# Properties predicted by machine learning

- ScCu8Ga4 in I4/mmm, tetragonal: ML-r2SCAN width of the hyperbolic frequency range 0.000 eV
- Ca3Pd4 in Immm, orthorhombic: ML-r2SCAN width of the hyperbolic frequency range 0.000 eV
- MgCoAu4 in C2/m, monoclinic: ML-r2SCAN width of the hyperbolic frequency range 0.000 eV
- Pd12W5 in I4/m, tetragonal: ML-r2SCAN width of the hyperbolic frequency range 0.000 eV